Y3Al5ZrO14 in No. 150 by ML-r2SCAN+rVV10 -> cohesive energy 6.97 eV/atom